Estimated by a model fitted to DFT

| formula | theory | remark | separation work [J m⁻²] |
|---|---|---|---|
| R-3m PdCoO2(01-15) on Cmc21 Mg2PN3(100) | ML-estimated r2SCAN+rVV10 | this method failed a lab check: work of separation | 1.4 |
| cubic YMg(111)/hexagonal Hf2S(0001) stack | ML-estimated r2SCAN+rVV10 | - | 2.7 |
| hexagonal Zn(0001)/palmierite-type Ba3P2O8(0001) stack | ML-estimated r2SCAN+rVV10 | this method failed a lab check: work of separation | 0.3 |
| fcc Ac(111)/tetragonal NbP(101) stack | ML-estimated r2SCAN+rVV10 | - | 3 |